Output of a DFT surrogate.

[ML-HSE06 + SOC] Al0.0625Ga0.9375As0.4375Sb0.5625/In0.4375Al0.1875Ga0.375As0.375P0.625 heterojunction (substrate: InP(001)) (remark: this method failed a lab check): hole barrier from Al0.0625Ga0.9375As0.4375Sb0.5625 into In0.4375Al0.1875Ga0.375As0.375P0.625 = 0.65 eV
[ML-r2SCAN+rVV10] monolayer WS2 in contact with TiN (100): work of separation without relaxation = 0.66 J m⁻²
[ML-DFT (r2SCAN)] Na5KO4 (C2/m): m_e* = 0.56 m_0
[ML-DFT (r2SCAN)] amorphous Al0.44Si0.3Y0.26O1.65 (remark: a learned potential made the glass): predicted E_g (with band tails) = 4.49 eV